Machine-learning estimates, not calculations

Task: estimate the ML-predicted r2SCAN+rVV10 result for Nb3Sn(111) on Cu2GeTe3(101).
Answer: work of separation 3.1 J/m²